Estimates, from a fitted model

# ML-estimated thermal conductivity [W m⁻¹ K⁻¹]; ML-estimated Young's modulus [GPa]; ML-estimated characteristic Debye temperature [K]; ML-estimated formation enthalpy [eV per atom]
Ca$_4$ErAl$_3$O$_{10}$: 2.14 154 550 -3.49
KIO$_2$: 1.51 31.3 190 -1.08
AlMnRu2: 18.0 289 440 -0.39
ZrPbSe3 (space group Pnma): 0.88 44.8 180 -1.11
Na2Ni12As7: 9.3 132 320 -0.36
La10.3In9Pd4Rh0.7: 2.99 71 200 -0.73
SrMgSiO$_4$: 2.31 136 540 -3.34
Ca$_{2.98}$Fe$_{0.02}$Al$_2$Si$_3$O$_{12}$H$_{0.28}$: 6.1 255 820 -3.40
CaZn(CO3)2: 3.11 112 510 -2.10
Yb$_2$Sm$_2$Er$_2$Si$_6$O$_{21}$: 3.62 181 480 -3.54
LiMnP: 7.1 91 410 -0.72
NaGaS$_2$: 3.50 39.3 270 -1.18
InTe$_3$As$_3$: 0.71 43.9 180 -0.15
BaGa$_2$SnTe$_6$: 0.55 35.7 160 -0.70
TeAs$_2$: 1.76 65 220 -0.06
Y$_6$Ti$_3$Co$_4$Cu$_2$O$_{21}$: 2.21 181 490 -2.87